All values below are estimates from a machine-learned model of what the named method would give, not calculations or measurements. Some random noise has been added.

ML-r2SCAN+rVV10 | the interface between RuAl(110) and NaCl(110) (rock salt structure) containing B at 2.7 atoms per nm² (remark: this method failed a lab check: a work of adhesion's change between two substrates) | relaxed work of separation (cost per unit area of detaching the film, with the impurity on the more favourable face) | 0.5 J/m²
Within ML-r2SCAN+rVV10, the relaxed work of separation (impurity left on the energetically preferred surface) for WC-ended W2C(110) (ζ-Fe2N structure) covered first with Al impurities at 8.8e14 cm⁻² and then with Ti(0001) (remark: this method has passed no lab check, and failed one on pairs that react) comes to 4.4 J/m².
The ML-r2SCAN data give the segregation energy (dopant energy at the best interface site minus that inside the semiconductor) for one P atom in place of a host Si atom at the interface of amorphous HfO2 on Si3Ge(001) (remark: an idealized interface; a learned potential made the glass) as -0.60 eV.
With the ML-HSE06 functional, the pair binding energy (neutral charge states, negative if unbound) for litharge-type SnO containing an interstitial vanadium atom and the H_O substitutional defect as nearest neighbours works out to 0.4 eV.
